Machine-learning estimates, not calculations

* Zr(0001)/ZnF₂(110): ML-predicted r2SCAN+rVV10 (remark: this method failed a lab check: a work of adhesion's change between two substrates) work of separation 1.8 J/m²
* tetragonal NbP(001) grown on monoclinic BiVO₄(110): ML-predicted r2SCAN+rVV10 (remark: this method failed a lab check: work of separation) work of separation 2.7 J/m²
* tetragonal FePt(100) grown on H-phase Ti₂AlN(0001): ML-predicted r2SCAN+rVV10 work of separation 4.96 J/m²
* I4/mmm WSi2(001) on Cmcm LaRh(010): ML-predicted r2SCAN+rVV10 work of separation 2.7 J/m²
* hexagonal Sc₂O₂S(0001) grown on zircon TbVO₄(100): ML-predicted r2SCAN+rVV10 work of separation 1.13 J/m²
* rutile-type IrO₂(110) grown on cubic BaS(100): ML-predicted r2SCAN+rVV10 (remark: this method failed a lab check: work of separation) work of separation 1.19 J/m²
* rhombohedral HgIn(011̄2) grown on orthorhombic CaTi₂O₄(001): ML-predicted r2SCAN+rVV10 work of separation 1.3 J/m²
* Re(0001)/B-terminated YB₂(0001): ML-predicted r2SCAN+rVV10 (remark: this method has passed no lab check, and failed one on pairs that react) work of separation 6.2 J/m²